formula & space group & theory & conduction-band density-of-states effective mass [m₀] \\
\hline
GeMo2O6 & Pbcn & ML-r2SCAN & 4.1 \\
LaPaN2O & I4mm & ML-r2SCAN & 2.55 \\
LiCaAl3N4 & I41/a & ML-r2SCAN & 0.96 \\
K2GeSe3 & P21/c & ML-r2SCAN+rVV10 & 0.77 \\